Properties predicted by machine learning:

When Sc0.8Ge0.2O1.6 deposited on InP is calculated with ML-r2SCAN with hybrid band edges (remark: a learned potential made the glass; this method failed a lab check), the electron barrier is 2.54 eV.
We ran ML-r2SCAN+rVV10 on C13H10Br2N2 in C2/c and found that its mean electron mass is 5.1 electron masses.
When Nb replacing As in PtBaAs2O5 in Pnma is calculated with ML-r2SCAN with HSE06 band edges (remark: further charges may be stable), the transition level above valence band (+1/0) is 1.76 eV.
We ran ML-r2SCAN on the (11-23) face of Al3CrHf2 in R-3m and found that its work function is 4.07 eV.
When the GaAsP (18.75% P)/Zn0.75Mg0.25Se0.6875Te0.3125 interface (substrate: GaAs(001)) is calculated with ML-HSE06+SOC (remark: this method failed a lab check), the hole barrier from the first layer into the second is 0.41 eV.
We ran ML-r2SCAN with HSE06 band edges on interstitial O in CaGe2O5 in P-1 (remark: further charges may be stable) and found that its transition level above valence band (+1/0) is 1.16 eV.
When amorphous C76W19Zr5 oxide is calculated with ML-r2SCAN+rVV10 (remark: a learned potential made the glass), the formation energy is -2.17 eV/atom.
We ran ML-r2SCAN+rVV10 on α-In2Se3 monolayer (tetrahedral In down)/HfN(100) and found that its unrelaxed work of separation is 2.12 J/m².
We ran ML-r2SCAN+rVV10 with HSE06 band edges on Fe replacing Mg in ordered Mg0.5Hg0.25Zn0.25Se in I-42m (remark: further charges may be stable) and found that its transition level above valence band (+1/0) is 0.92 eV.
We ran ML-r2SCAN, quasi-harmonic to first order on Ti3Y2La2S12 in R-3 and found that its mean linear thermal expansion at 300 K by r2SCAN is 11.8 10⁻⁶/K.
We ran ML-r2SCAN+rVV10 with HSE06 band edges on the PtSi(011) (Pnma)/ZnS(10-10) (P63mc) interface (remark: this method failed a lab check) and found that its electron barrier is 1.60 eV.
We ran ML-r2SCAN+rVV10 on amorphous Al58Zr28La14 oxide (remark: a learned potential made the glass) and found that its density is 4.45 g/cm³.
We ran ML-r2SCAN with HSE06 band edges on F replacing O in Cd2Na14O9 in P-3 (in the growth that favours it most) (remark: further charges may be stable) and found that its formation energy with Fermi level in mid gap is -0.21 eV.
We ran ML-r2SCAN+rVV10 with HSE06 band edges on C2/c Cu6Sn5(001) on R-3m Bi2Te3(0001) (remark: this method failed a lab check) and found that its electron barrier is -0.75 eV.
When ScAu5Rh6 in Immm is calculated with ML-r2SCAN, the energy of formation is -0.16 eV per atom.
We ran ML-r2SCAN on TaOI2Br in C2/m and found that its mean linear thermal expansion at 300 K is 19.0 ppm/K.